Approximate values from a learned model for real and hypothetical materials (not calculations):

| crystal | symmetry | system | theory | remark | result |
|---|---|---|---|---|---|
| MoIr$_{3}$/ZnTe (001) contact | - | - | ML-r²SCAN | - | interfacial energy γ 1.6 J/m2 |
| Cr(110) on Pb-ended PbTiO3(100) (tetragonal perovskite structure) | - | - | ML-r2SCAN+rVV10 | this method failed a lab check | interfacial work of separation 1.3 J/m2 |
| Ca$_{2}$HfTiRh$_{4}$ | No. 123 | - | ML-r²SCAN | - | Drude plasma frequency 3.8 eV |
| Y$_{4}$Ta$_{2}$C$_{5}$ | No. 12 | (131)-oriented surface | ML-r²SCAN | - | work function Φ 3.2 eV |
| Mn$_{5}$Al$_{10}$Ag$_{6}$Au$_{9}$ | No. 139 | - | ML-r²SCAN | - | ΔE$_{f}$ -0.3 eV/atom |
| Sc$_{6}$Be$_{2}$RuC$_{6}$ | No. 166 | - | ML-r²SCAN | - | room-temperature resistivity 44 micro-ohm cm |
| N-ended ε-Fe2N-type Ta$_{2}$N ($\bar{1}$2$\bar{1}$1)/Ni (001) interface | - | - | ML-r2SCAN+rVV10 | this method failed a lab check | interfacial work of separation 4.0 J/m2 |
| Sr$_{6}$Mg$_{9}$ZrTi$_{16}$O$_{48}$ | No. 11 | (10$\bar{1}$)-oriented surface | ML-r²SCAN | - | work function Φ 2.9 eV |